- MnSeS in P3̄m1: ML-HSE estimated E_gap 0.10 eV